# Machine-learning estimates for known or invented materials (not first-principles results)

With ML-r2SCAN and r2SCAN+rVV10, we obtain for AuRaSeO3 (P4_2/mcm, #132) a static dielectric constant κ of 9.9.
Calculations on MgMn2P2O8F2 (P1, #1) with ML-r2SCAN+U yield a heat of formation of -2.58 eV per atom.